Machine-learning estimates, not calculations

According to ML-predicted r²SCAN+rVV10, the tantalum diboride (10-11)/PrMg2 (110) interface has an ideal work of separation (W_sep) of 2.8 J/m^2.